Machine-learning estimates, not calculations

Q: What does surrogate r2SCAN give for the As interstitial, q = -1 in bixbyite In2O3?
A: The diffusion barrier is 1.43 eV.

Q: What does ML-predicted r2SCAN give for interstitial Sn with charge 0 in zircon, ZrSiO4?
A: The rate-limiting migration barrier is 0.38 eV.

Task: estimate the ML-estimated r2SCAN result for Si-site Be with an adjacent Si vacancy in CoSi2 in Fm-3m (fluorite-type).
Answer: migration enthalpy 1.58 eV

Q: What does surrogate HSE06 give for interstitially diffusing Mn, q = +1 in Si2N2O (orthorhombic)?
A: The rate-limiting migration barrier is 0.36 eV.

Q: What does surrogate r2SCAN give for interstitial Sb [+3] in ZnSe (zinc-blende)?
A: The energy barrier for diffusion (excluding formation) is 1.12 eV.

Q: What does ML-HSE06 give for Mo_i(+3) in ZnO in P63mc (wurtzite)?
A: The migration energy is 1.34 eV.

Q: What does ML-r2SCAN give for Lu migration by the vacancy mechanism in SiC in F-43m (3C, on Si's site, paired with a vacancy of Si, charge 0)?
A: The diffusion barrier is 5.58 eV.

Q: What does surrogate r2SCAN give for F interstitial in Ta in Im-3m (bcc)?
A: The kinetic barrier to long-range diffusion is 0.74 eV.